{"compound": "ZnSe/Hg0.0625Zn0.9375S0.5625Te0.4375 heterojunction, (110) orientation, at the in-plane lattice constant of GaP0.875Sb0.125", "method": "ML-HSE06 + spin-orbit coupling", "remark": "this method failed a lab check", "VBO (ZnSe − Hg0.0625Zn0.9375S0.5625Te0.4375) [eV]": -0.51}
{"compound": "In0.8125Al0.1875As/In0.9375Ga0.0625As heterojunction, (001) orientation, at the in-plane lattice constant of InAs0.625P0.375", "method": "ML-HSE06 + spin-orbit coupling", "remark": "this method failed a lab check", "VBO (In0.8125Al0.1875As − In0.9375Ga0.0625As) [eV]": -0.12}
{"compound": "InAs0.9375Sb0.0625/Hg0.5625Zn0.4375S0.1875Se0.625Te0.1875 heterojunction, (001) orientation, at the in-plane lattice constant of InP", "method": "ML-HSE06 + spin-orbit coupling", "remark": "this method failed a lab check", "VBO (InAs0.9375Sb0.0625 − Hg0.5625Zn0.4375S0.1875Se0.625Te0.1875) [eV]": 0.47}
{"compound": "Mg0.375Zn0.625O/Cd0.3125Zn0.6875O heterojunction, (0001) orientation, at the in-plane lattice constant of Cd0.25Zn0.75O", "method": "ML-HSE06 + spin-orbit coupling", "remark": "this method failed a lab check", "VBO (Mg0.375Zn0.625O − Cd0.3125Zn0.6875O) [eV]": -0.40}